compound, functional, n-type barrier height [eV]
CuZn(110)/quartz-structured GeO2(0001) interface, ML-r2SCAN+rVV10 with HSE06 band edges, 0.50
Rh(001) on NaTaO3(120) (orthorhombic perovskite structure), ML-r2SCAN+rVV10 with HSE06 band edges, 0.75